Output of a DFT surrogate for real and hypothetical materials (not calculations):

| Compound | Symmetry | Theory | vF,rms [×10⁵ m/s] |
|---|---|---|---|
| Ni5Ge | Cmmm, no. 65 | ML-DFT-r2SCAN | 3.05 |
| Ti4B2AsS | P-6m2, no. 187 | ML-DFT-r2SCAN | 3.34 |
| Y3RhIr2Al2Sn | Amm2, no. 38 | ML-DFT-r2SCAN | 3.85 |
| La2LuO3 | I4/mmm, no. 139 | ML-DFT-r2SCAN | 5.58 |
| ScCoPdSn | F-43m | ML-DFT-r2SCAN | 5.06 |
| RuGa5 | I4/mcm, no. 140 | ML-DFT-r2SCAN | 4.49 |
| Na2Ce2Y3N5 | P-1, no. 2 | ML-r2SCAN+rVV10 | 2.20 |
| La4Ga3Cu10Pt3 | Ibam, no. 72 | ML-DFT-r2SCAN | 3.43 |